A fitted model's guesses for possibly hypothetical materials (not calculations):

When the (01-12) face of In2MoNi3 (R-3m, rhombohedral) is calculated with ML-r²SCAN, the work function is 4.4 eV.
When a-ZrHfAlOx (Zr:Hf:Al = 37:33:30) is calculated with ML-r²SCAN with HSE06's shift (remark: a learned potential made the glass; this method failed a lab check), the predicted Tauc gap is 5.3 eV.
We ran ML-r²SCAN on LiPuWO4(SeO4) (I-4, tetragonal) and found that its mean electron mass is 3 electron masses.
We ran ML-r²SCAN on a pair of Mo_Ni and Ni_Mo antisite defects in Ni5MoBi2 (C222, orthorhombic) (charge: 0) and found that its energy to exchange two nearby atoms is 1.4 eV.
We ran ML-r²SCAN+rVV10 on a pair of Ba_Mn and Mn_Ba antisite defects in Ba2MnTe3 (Pnma, orthorhombic) (charge: 0) and found that its energy to exchange two nearby atoms is 2.5 eV.
We ran ML-r²SCAN on a neutral N-site vacancy (VN) in Rb2WSiN4 (F-43m, cubic) (N-rich conditions) and found that its defect formation energy is 3.7 eV.
When a Sc3CoC4 contact on InGaP2(001) is calculated with ML-r²SCAN with HSE06 band edges (remark: this method failed a lab check), the electron barrier is 0.6 eV.
We ran ML-r²SCAN on KNaAl2Te4 (P4/mcc, tetragonal) and found that its mean lattice thermal conductivity with one isotope of each element at 300 K by the Boltzmann equation in r2SCAN is 1.2 W/(m K).
When C11H16BrN (P21) is calculated with ML-r²SCAN, quasi-harmonic to first order, the mean linear thermal expansion at 300 K by r2SCAN is 26 10⁻⁶/K.
We ran ML-r²SCAN with hybrid band edges on the a-Zr0.7Zn0.3O1.7/ML MoS2 interface (remark: a learned potential made the glass; this method failed a lab check) and found that its electron barrier is 2.1 eV.
When Ti6Te2N (P-3m1, trigonal) is calculated with ML-r²SCAN, the plasma frequency is 2.4 eV.
When the (112) face of Ra3O2(O2) (I4/mmm, tetragonal) is calculated with ML-r²SCAN, the surface energy is 0.5 J/m².
When BeS(110) covered by rhombohedral Ga2O3(01-12) is calculated with ML-r²SCAN+rVV10 with HSE06 band edges, the valence offset (film less substrate) is -2.5 eV.
When a-Si-B-P-O-N (cation ratio Si:B:P = 69:21:10, N/(N+O) = 0.68) is calculated with ML-r²SCAN with HSE06's shift (remark: a learned potential made the glass; this method failed a lab check), the predicted Tauc gap is 4.7 eV.
When Al2Ga4Te2WO18 (P42/mnm) is calculated with ML-r²SCAN, the hole mass is 1.7 m_e.
We ran ML-r²SCAN+U and HSE06 on HfZrCu4O8 (P2_12_12_1, orthorhombic) and found that its static permittivity is 16.
When the dilute limit of Si doping in rhenium (P6_3/mmc, hexagonal) is calculated with ML-r²SCAN, the heat of solution from its element is 0.0 eV.
We ran ML-r²SCAN on Ca3Ni15AgGe7Pb7 (Cmme, orthorhombic) and found that its plasma frequency is 3.1 eV.
When Li5SnAs2P (P2_1/c, monoclinic) is calculated with ML-r²SCAN+rVV10, the bulk modulus is 40 GPa.
When VSe2Br2 (2L) is calculated with ML-r²SCAN+rVV10 (remark: this method failed a lab check), the work of separation is 0.23 J/m².
We ran ML-r²SCAN on La5Ta3Si2Ge8 (P2_1/c, monoclinic) and found that its predicted band gap is 0.0 eV.
We ran ML-r²SCAN+rVV10 with HSE06 band edges on an Ag(100)/Bi2Te3(0001) stack (remark: this method failed a lab check) and found that its electron barrier is -0.8 eV.
We ran ML-r²SCAN+rVV10 on a-HfAlSiTiOx (Hf:Al:Si:Ti = 63:18:15:4) (remark: a learned potential made the glass) and found that its density is 7.2 g/cm³.
When La3Zn2 (P4/mmm, tetragonal) is calculated with ML-r²SCAN, the bulk modulus is 40 GPa.
We ran ML-r²SCAN on CsS2IrO8 (I-43m, cubic) and found that its hole mass is 7 m_e.
When the junction between GaAs0.1875Sb0.8125 and AlAs grown on Zn0.75Cd0.25Se(110) is calculated with ML-HSE06 + SOC (remark: this method failed a lab check), the electron barrier from the first layer into the second is 0.1 eV.
When Cs8K6HAu5Br16 (P31m) is calculated with ML-HSE06, the predicted band gap is 3.6 eV.
When a-In-Ga-Sn-O (cation ratio In:Ga:Sn = 54:42:4) is calculated with ML-r²SCAN+rVV10 (remark: a learned potential made the glass), the formation energy is -1.9 eV/atom.
We ran ML-r²SCAN+U on the (10-1) face of Ba2PuSbO6 (C2/m, monoclinic) (from the bulk band edges) and found that its ionization potential is 3.2 eV.
We ran ML-r²SCAN on SrSc4S2Cl8F3 (R-3m, rhombohedral) and found that its electronic permittivity is 3.4.
We ran ML-r²SCAN on Ca2ZnSn (Pmma, orthorhombic) and found that its plasma frequency is 3.7 eV.
When MgFeF2 (P2_1/c, monoclinic) (300 K) is calculated with ML-r²SCAN, the isotopically pure lattice thermal conductivity is 5 W/(m K).